Formula & Space group & Case & Functional & Remark & Result \\
\hline
largely disordered NiTa on amorphous HfO2 with 2 O/nm² between them & - & - & ML-r2SCAN meta-GGA & a learned potential made the glass; this method failed a lab check & gate electrode EWF 4.0 eV \\
K$_{2}$Cu$_{3}$AlTe$_{4}$ & C222 & - & ML-r2SCAN+rVV10 & - & estimated VBM–CBM gap 1.1 eV \\
Ca$_{3}$La$_{3}$Mg$_{8}$ & P6$_{3}$cm & - & ML-r2SCAN meta-GGA & - & enthalpy of formation -0.1 eV/atom \\
MoRh$_{3}$ on gallium nitride (0001) & - & - & ML-r2SCAN meta-GGA & - & interface energy per unit area 1.4 J m-2 \\
LiYF4 & I41/amd & neutral Y vacancy, Y-rich & ML-r2SCAN meta-GGA & - & formation energy 16.5 eV \\
Sr3Zr2O7 & I4/mmm & Co on Sr's site & ML-DD-RSH-CAM & further charges may be stable & ε(1+/0) − E$_{v}$ 2.6 eV \\
Rb$_{2}$Tl$_{2}$Se$_{3}$S & C2 & - & ML-r2SCAN+rVV10 & - & hole effective mass 1.2 m_e \\
monolayer ZrS2 on Mo(110) & - & - & ML-r2SCAN+rVV10 & - & work of adhesion W$_{adh}$ for rigid separation 2.5 J m-2 \\
La$_{2}$CS(10$\bar{1}$1) slab & R$\bar{3}$m & - & ML-r2SCAN meta-GGA & - & E$_{vac}$ − E$_{F}$ 3.2 eV \\
VNi$_{2}$Ga on AlGaAs$_{2}$(110) & - & - & ML-r2SCAN with HSE06 band edges & this method failed a lab check & electron injection barrier 0.7 eV \\
tetragonal Y$_{2}$BiO$_{2}$(001) grown on silica(110) (I$\bar{4}$2d) & - & - & ML-r2SCAN+rVV10 & this method failed a lab check & W$_{sep}$ 2.7 J m-2 \\
amorphous SiYAlON (18.1 at.% Si, 13.3 at.% Y, 8.8 at.% Al, 40.7 at.% O and 19.1 at.% N) & - & - & ML-r2SCAN+rVV10 & a learned potential made the glass & ΔE$_{f}$ -2.7 eV/atom \\
cubic potassium chloride (100)/tetragonal boron arsenate (100) heterojunction & - & - & ML-r2SCAN+rVV10 with HSE06 band edges & - & valence band step from the substrate to the film 4.2 eV \\
Ca3Ni6Sb4P2 & Immm & - & ML-HSE06 hybrid DFT & - & estimated VBM–CBM gap 0.0 eV \\
Au$_{2}$(SeO$_{3}$)$_{2}$(SeO$_{4}$) & Cmc2$_{1}$ & Si substituting for Se & an ML model of the study of a defect (r2SCAN+rVV10, against HSE06's band edges) & further charges may be stable & E$_{form}$ (mid-gap Fermi level, growth conditions favoring the defect) 3.1 eV \\
monolayer Bi2Se3 on TiTe2 & - & - & ML-r2SCAN+rVV10 & - & work of adhesion W$_{adh}$ for rigid separation 0.3 J m-2 \\